Machine-learning estimates, not calculations

cubic LaZn(111)/tetragonal CoGa3(001) junction by ML-estimated r2SCAN+rVV10 -> work of separation 2.9 J/m²
D03-ordered Fe3Al(110)/rhombohedral SrCN2(01-12) junction by ML-estimated r2SCAN+rVV10 (remark: this method failed a lab check: work of separation) -> work of separation 1.1 J/m²
tetragonal WB(112)/FeB-type ZrGe(010) junction by ML-estimated r2SCAN+rVV10 -> work of separation 3.2 J/m²
P6/mmm TaB2(10-12) on Fm-3m Rh(110) by ML-estimated r2SCAN+rVV10 -> work of separation 5 J/m²
cubic NiAl(111)/hexagonal Dy(0001) junction by ML-estimated r2SCAN+rVV10 -> work of separation 3.4 J/m²
tetragonal Nb5Ge3(211)/orthorhombic GeAsSe(001) junction by ML-estimated r2SCAN+rVV10 (remark: this method failed a lab check: work of separation) -> work of separation 1.8 J/m²
tetragonal Pd4S(110)/tetragonal TiGa3(001) junction by ML-estimated r2SCAN+rVV10 -> work of separation 3.5 J/m²
Ca(001)/tungsten carbide-structured MoC(10−10) interface by ML-estimated r2SCAN+rVV10 (remark: this method has passed no lab check, and failed one on pairs that react) -> work of separation 2.8 J/m²